Crystal	Space group	Method	Spin-orbit-induced spin splitting in the valence band [meV]
RbKGeS₃	#2	ML-r2SCAN + SOC	0.0
Ca4Nb2Zn3O12	Pmma	ML-r2SCAN + SOC	0.0
K2SnBr6	Fm-3m	ML-r2SCAN + SOC	0.0
Sr3CaI8	R-3m	ML-r2SCAN + SOC	0.0
Rb₂NaTlCl₆	#14	ML-r2SCAN + SOC	0.0
C₁₈H₂₈N₂O₂	#2	ML-r2SCAN + SOC	0.0
Sr3GeSe4	Pmn21	ML-r2SCAN + SOC	4.4
AlGa6CuSe2S8	P1	ML-r2SCAN + SOC	0.6
GaSbO4	P21/c	ML-r2SCAN + SOC	0.0
Ca2Zr2Cu2Ag2GeS10	P312	ML-r2SCAN + SOC	0.1
Ba₂CaCd₃P₁₂O₃₆	#6	ML-r2SCAN + SOC	0.0
La₂SiPoAt₂Pb	#2	ML-r2SCAN + SOC	0.0
LiBiSrO3	P21/m	ML-r2SCAN + SOC	0.0
Rb₂CdMgF₆	#225	ML-r2SCAN + SOC	0.0
ordered Cd₀.₇₅Zn₀.₂₅F₂	#166	ML-r2SCAN + SOC	0.0
Ge₁₅H₁₀ClN₃O₅	#14	ML-r2SCAN + SOC	0.0
SrCu₂GeS₄	#5	ML-r2SCAN + SOC	0.0
SrGd₂GeN₄	#63	ML-r2SCAN + SOC	0.0
Ag₂PbGeS₄	#40	ML-r2SCAN + SOC	4.5
SrSnSe₄	#2	ML-r2SCAN + SOC	0.0
ordered Ga₀.₇₅Al₀.₂₅P	#215	ML-r2SCAN + SOC	0.0
Fr2Ag2BaCl6	C2/m	ML-r2SCAN + SOC	0.0
AuInSnSe₃	#63	ML-r2SCAN + SOC	0.0
Sr₂HgF₆	#71	ML-r2SCAN + SOC	0.0